Learned estimates of DFT results for known or invented materials (not simulated directly).

Calculations on the (101) surface of Al2SeBr4 (P42/n) with ML-r²SCAN yield an E_vac − E_VBM of 7.05 eV. Calculations on HoB4Zn (F-43m) with ML-r²SCAN yield a G of 116 GPa. With ML-r2SCAN+rVV10 with HSE06 band edges, we obtain for a S antisite on the K site in KPdPaS3 (Cmcm, No. 63) (at the allowed chemical potentials that minimize its formation energy) (remark: further charges may be stable) a formation energy for E_F in the middle of the band gap of 1.47 eV. With ML-r²SCAN, we obtain for Sr8Au2Zn (C2/m, No. 12) a ΔE_f of -0.30 eV atom⁻¹. With ML-HSE, we obtain for KAgMgTe2 (I-4m2, No. 119) a ΔE_f of -0.90 eV atom⁻¹. Calculations on an O vacancy in Ca2PtPbO6 (P21/c, No. 14) (at the allowed chemical potentials that minimize its formation energy) with ML-r2SCAN with HSE06 band edges (remark: further charges may be stable) yield a formation energy for E_F in the middle of the band gap of 1.62 eV. With ML-r2SCAN+rVV10 with HSE06 band edges, we obtain for Ta(110) on InTaO4(010) (wolframite structure) a Schottky barrier to the conduction band of 1.14 eV. With ML-HSE, we obtain for amorphous Si0.52Sc0.42La0.06O1.132N0.419 (remark: a learned potential made the glass) an estimated bandgap energy with band tails included of 4.32 eV. Calculations on a substitutional N impurity at the O site in BaAl2Sb2O7 (R32, No. 155) with ML-HSE (remark: further charges may be stable) yield a (0/−) level relative to the valence band maximum of 2.09 eV. Calculations on TaW3Mo8 (P212121, No. 19) with ML-r²SCAN yield a ΔE_f of -0.02 eV atom⁻¹. With ML-r²SCAN, we obtain for Ge/As site exchange in CaGe2As2 (P42mc, No. 105) (charge: 0) an E_f (close antisite pair) of 1.44 eV. With ML-r2SCAN+rVV10, we obtain for Ag5GaBr8 (I-4m2, No. 119) a hole effective mass of 2.03 m_0. Calculations on Pmmn TaNi3(010) on Fd-3m Ag2MoO4(110) with ML-r2SCAN+rVV10 with HSE06 band edges (remark: this method failed a lab check) yield a Schottky barrier to the conduction band of 1.61 eV. With ML-r²SCAN, we obtain for YIn2Al (P4/mmm, No. 123) a plasma frequency ω_p of 6.34 eV. Calculations on NaCl-type KI(100) grown on orthorhombic BaMgF4(010) with ML-r2SCAN+rVV10 with HSE06 band edges yield a valence band offset ΔE_v (positive if lower in BaMgF4) of 4.11 eV. Calculations on SrZrO3/Ba0.5Sr0.5Zr0.75Sn0.25O3 on BiInO3(001) with an ML model of a dielectric-dependent hybrid + spin-orbit coupling (remark: this method failed a lab check) yield a valence band offset ΔE_v (positive if lower in Ba0.5Sr0.5Zr0.75Sn0.25O3) of 0.03 eV. Calculations on the hexagonal MoC(10-10)/monoclinic AlGa3N4(010) [wurtzite (11-20)] contact with ML-r2SCAN+rVV10 with HSE06 band edges (remark: this method failed a lab check) yield a Schottky barrier to the conduction band of 1.07 eV. Calculations on amorphous Ag10Ge9Se52S29 with ML-r2SCAN+rVV10 (remark: a learned potential made the glass) yield a modulus of elasticity in tension of 18.1 GPa. With ML-HSE, we obtain for SnSO4 (P21/c, No. 14) an ion-clamped dielectric constant of 3.28. With ML-r2SCAN+rVV10 with HSE06 band edges, we obtain for the NaCl-type TbAs(100)/bixbyite Dy2O3(110) contact (remark: this method failed a lab check; 4f levels left out) a Schottky barrier to the conduction band of 1.86 eV. Calculations on Pa2Tc2N7 (Pbcn, No. 60) with ML-r²SCAN yield a plasma frequency ω_p of 1.49 eV. With ML-r2SCAN+rVV10 with HSE06 band edges, we obtain for orthorhombic CdP2(100) grown on tetragonal PbTiO3(100) a valence band offset ΔE_v (positive if lower in PbTiO3) of 1.33 eV. Calculations on hexagonal Hf2S(10-12) grown on cubic GaP(110) with ML-r2SCAN+rVV10 (remark: this method failed a lab check) yield a work of separation of 2.70 J m⁻². Calculations on Pm-3m LuMg(100) on P4/nmm BiOF(001) with ML-r2SCAN+rVV10 with HSE06 band edges (remark: this method failed a lab check) yield a Schottky barrier to the conduction band of 1.05 eV.